Estimates, from a fitted model

For each compound: ML-estimated dielectric constant; ML-estimated band gap [electron volts]; ML-estimated thermal conductivity [W/(cm K)]
SrSn(GeO₃)₃ is 9, 4.64, 0.026
magnesium zinc vanadium oxide (Mg₀.₈₄Zn₀.₁₆V₂O₆) is 11, 2.40, 0.034
Fe₂H₃BrO₃ is 7.1, 2.97, 0.028
Ba₃MgMnMo₃O₁₂ is 17, 1.53, 0.020
MoH₆C₂O₉ is 5.4, 3.73, 0.024
Y₀.₉₉V₀.₀₁HO₂ is 13, 5.12, 0.040
orthorhombic CaSi₂(BS₄)₂ (Pnma, #62) is 9, 3.73, 0.019
NbBi₄Cl₀.₃Br₀.₇O₈ is 56, 2.72, 0.0078